A fitted model's guesses for known or invented materials

Task: estimate the ML-r²SCAN+U result for orthorhombic FeNbTe4 in Pbcn, #60 (remark: without LO-TO splitting).
Answer: maximum zone-center phonon frequency (no LO-TO splitting) 255 cm^-1

Task: estimate the ML-r²SCAN result for monoclinic LiTeO2(InO3) in P21/c, #14 (remark: without LO-TO splitting).
Answer: maximum zone-center phonon frequency (no LO-TO splitting) 820 cm^-1

Task: estimate the ML-r²SCAN result for tetragonal Ba3AlS4F in I4/mcm, #140 (remark: without LO-TO splitting).
Answer: maximum zone-center phonon frequency (no LO-TO splitting) 495 cm^-1

Q: What does ML-r²SCAN give for monoclinic CaMgSi2O6 in C2/c, #15 (remark: without LO-TO splitting)?
A: The maximum zone-center phonon frequency (no LO-TO splitting) is 1050 cm^-1.

Q: What does ML-r²SCAN+rVV10 give for tetragonal Cr2Bi6RuN5O9 in P4/nmm, #129 (remark: without LO-TO splitting)?
A: The maximum zone-center phonon frequency (no LO-TO splitting) is 962 cm^-1.

Q: What does ML-r²SCAN+rVV10 give for orthorhombic NbVW2S8 in Pmm2, #25 (remark: without LO-TO splitting)?
A: The maximum zone-center phonon frequency (no LO-TO splitting) is 452 cm^-1.

Task: estimate the ML-r²SCAN result for Sr6Mg7H26 in Immm (remark: without LO-TO splitting).
Answer: maximum zone-center phonon frequency (no LO-TO splitting) 1475 cm^-1

Q: What does ML-HSE give for HgTeO4 in C2/m (remark: without LO-TO splitting)?
A: The maximum zone-center phonon frequency (no LO-TO splitting) is 777 cm^-1.

Q: What does ML-r²SCAN give for HoOCl in R-3m (remark: without LO-TO splitting)?
A: The maximum zone-center phonon frequency (no LO-TO splitting) is 497 cm^-1.

Task: estimate the ML-r²SCAN result for monoclinic CuInTeS in C2, #5 (remark: without LO-TO splitting).
Answer: maximum zone-center phonon frequency (no LO-TO splitting) 285 cm^-1

Task: estimate the ML-r²SCAN+rVV10 result for triclinic C15H18O4S in P-1, #2 (remark: without LO-TO splitting).
Answer: maximum zone-center phonon frequency (no LO-TO splitting) 3219 cm^-1

Task: estimate the ML-r²SCAN result for Ba3GeO5 in P4/ncc (remark: without LO-TO splitting).
Answer: maximum zone-center phonon frequency (no LO-TO splitting) 767 cm^-1